Estimates, from a fitted model

Each compound, then its ML-estimated total thermal conductivity [W/(m K)]
Ca0.9Sr0.1F2 (space group #225), 5.5
Y4Ga2O9, 5.8
CuGeS2, 3.2
NaNbICl5, 0.77
LiTlSe2, 1.4
Cd9Si3Sb10, 1.8
Ni3Se8, 9
Mo0.74Ta0.26Se2, 7.4
SiSnS3, 1.7
Cd8Te9Se8, 0.9
LaCo4Sb12, 3.7
CeSbRu (space group #216), 2.4
Rb2Y3, 4.1
In2Sn2O7, 4.4
PrDy3O6, 2.9
ZnSiN0.6K1.4Lu0.02O0.03, 1.9